Please note that all values here are machine-learned estimates of the indicated method's results, not actual calculations or measurements. Some random noise has been added.

Applied to the 1NN complex of Cl substituting for Se with Sb substituting for Mo in monolayer MoSe2, estimated HSE06 gives the defect-pair binding energy (all species neutral, positive for attraction) as 2.15 eV.
For the binding energy (drop in energy from two distant neutral defects to one neutral pair) of a pair of adjacent defects in anatase TiO2 comprising Pt substituting for Ti and substitutional Be on the Ti site, estimated HSE06 yields 0.67 eV.
If estimated HSE06 is used for the first-neighbour pair formed by an interstitial C atom and the In-on-Mg substitution in rock-salt MgO, the resulting defect binding energy (pair and separate parts all uncharged, positive means bound) is 4.43 eV.
Turning to Bi occupying one N site directly beside the Ta_Al substitutional defect in AlN, the estimated HSE06 pair binding strength (energy by which the neutral pair lies below its separate neutral constituents) amounts to -0.03 eV.
The neutral complex binding energy obtained with estimated HSE06 for a pair of adjacent defects in LaAlO3 (R-3c) comprising the Ru-on-Al substitution and the Zn_i defect is 1.55 eV.
For a single Ag interstitial and Zn at an interstitial site side by side in bixbyite Sc2O3 (remark: all defects neutral), we find the estimated HSE06 defect-defect binding energy to be about -0.16 eV.
Turning to one Al atom in an interstitial position in the first coordination shell of La occupying one Si site in HfSiO4, the estimated HSE06 binding energy (separated minus paired, all defects neutral) amounts to about 8.03 eV.
This section concerns a complex of Bi at a site normally held by O and the P_Ce substitutional defect at nearest-neighbour separation in CeO2, whose binding energy (drop in energy from two distant neutral defects to one neutral pair) in estimated HSE06 is 6.3 eV.
The estimated HSE06 prediction for the binding energy (neutral pair relative to its separate neutral parts, positive if bound) of an extra Fe atom between lattice sites next to the Mo vacancy in MoS2 (P63/mmc) is about 4.1 eV.
Entry for the first-neighbour pair formed by the Al-on-Hf substitution and N on the O sublattice in HfO2 (P21/c) (remark: all defects neutral): estimated HSE06 defect-defect binding energy = about 0.5 eV.
Checked the estimated HSE06 neutral-state binding energy for the 1NN complex of one Sb atom in place of a host O atom with Nb at an interstitial site in bixbyite Sc2O3 and got 3.7 eV.
The estimated HSE06 prediction for the binding energy (separated minus paired, all defects neutral) of Ti occupying one Ga site and the C-on-O substitution in adjacent positions in the Ga2O3 (C2/m) lattice is about 0.7 eV.
For one Cr atom in an interstitial position adjacent to vanadium occupying one Si site in α-quartz SiO2, the estimated HSE06 association energy (energy released on pairing, with all species neutral) is 2.3 eV.
For the neutral binding energy (referenced to the two isolated neutral defects, positive if pairing is favoured) of the nearest-neighbour configuration of a single Au atom replacing C and substitutional Sc in diamond, estimated HSE06 yields 3.22 eV.
Going by estimated HSE06, the defect-defect binding energy for zinc-blende ZnS containing the Hf_i defect and an interstitial Ta atom as nearest neighbours (remark: all defects neutral) should be about 2.6 eV.
